Within ML-r2SCAN, a (010)-oriented surface of potassium chlorate in Pnma (from the bulk band edges) is found to have an ionization potential of 7.12 eV.
Within ML-HSE06, Se₇Ta₂Zn₂ in C2/c is found to have an electronic permittivity of 7.45.